| compound | method | remark | barrier height ΦBn [eV] |
|---|---|---|---|
| Sb2Te3 monolayer/Ru(11-20) interface | ML-r2SCAN+rVV10 with HSE06 band edges | this method failed a lab check | -0.09 |